These calculated values have been blurred a little, so none is exact.

The approximate r2SCAN (VASP, relaxed) prediction for the electron barrier height shift of B-doped a-Co0.50Si0.50/Si contact sample 4 (dopant on Si site 3, layer 1, coordination: 3 Co + 2 Si) is about 0.2 eV.
Density functional theory with approximate r2SCAN (VASP, relaxed, k points: 4) puts the electron barrier height shift for a substitutional phosphorus impurity at the a-Ti0.33(Si,Ge)0.67-on-Si0.5Ge0.5 contact (sample 2, atomic plane 1, Si site 1, first shell of 2 Ge and 2 Si) at about -0.15 eV.
Checked the approximate HSE06 + spin-orbit coupling electron barrier height shift for Ga for Si in plane 4 (site 1, with 4 Si as neighbours) at a contact of amorphous Ti0.50Si0.50 on Si, sample 14 and got about 0.6 eV.
We consider the Ga-on-Si defect in atomic layer 2 (site 1, next to 4 Si atoms) of the Si/amorphous Ti0.33Si0.67 junction, sample 1, for which the approximate r2SCAN (VASP, relaxed) electron barrier height shift is 0.30 eV.
We report the approximate HSE06 (VASP, unrelaxed) electron barrier height shift for the In-for-Ge substitution in the amorphous layer of the Ti0.50(Si,Ge)0.50/Si0.5Ge0.5 junction (wide sample 3, site 17, local environment: 5 Ti, 1 Ge, 3 Si) as about 0.0 eV.
For the electron barrier height shift of the Ga-doped a-Ti0.50(Si,Ge)0.50/Si0.5Ge0.5 contact (wide sample 1, dopant on Si site 1 in plane 3, coordination: 2 Ge + 2 Si), approximate HSE06 + spin-orbit coupling yields about 0.16 eV.
We consider a substitutional tin impurity at the a-Ti0.50(Si,Ge)0.50-on-Si0.5Ge0.5 contact (sample 13, atomic plane 2, Si site 1, first shell of 1 Ge and 3 Si), for which the approximate r2SCAN (VASP, relaxed) electron barrier height shift is about 0.2 eV.
With exchange and correlation described by approximate r2SCAN (VASP, relaxed, force limit: 0.01), the electron barrier height shift for the Al-on-Si defect in atomic layer 4 (site 1, next to 4 Si atoms) of the Si/amorphous Mo0.33Si0.67 junction, sample 3 is 0.6 eV.
In the approximate HSE06 + spin-orbit coupling description of an amorphous Ti0.62(Si,Ge)0.38 contact on Si0.5Ge0.5 (sample 3) with the Ge atom at site 3 of layer 1 (coordinated to 3 Ti, 1 Ge and 2 Si) replaced by In, the electron barrier height shift is about 0.04 eV.
The approximate r2SCAN (VASP, relaxed) prediction for the electron barrier height shift of the In-doped a-Ti0.50Si0.50/Si contact (wide sample 1, dopant on Si site 5 in plane 1, coordination: 3 Ti + 3 Si) is 0.05 eV.
